* LaKO2 [R-3m, #166]: ML-r2SCANh predicted minimum direct energy gap 5.14 eV